* gallium scandium zirconium oxynitride glass (Ga0.45Sc0.43Zr0.12O0.829N0.487): ML-r2SCAN with HSE06's shift (remark: a learned potential made the glass; this method failed a lab check) estimated Tauc bandgap Eg 3.50 eV
* amorphous Zr87Ge8Te5 oxide: ML-r2SCAN with HSE06's shift (remark: a learned potential made the glass; this method failed a lab check) estimated Tauc bandgap Eg 4.78 eV
* S0.43Ge0.21Se0.2Te0.16 glass: ML-r2SCAN with HSE06's shift (remark: a learned potential made the glass; this method failed a lab check) estimated Tauc bandgap Eg 1.49 eV
* amorphous Al54Y25Hf21 oxynitride with 39% N: ML-r2SCAN with HSE06's shift (remark: a learned potential made the glass; this method failed a lab check) estimated Tauc bandgap Eg 3.98 eV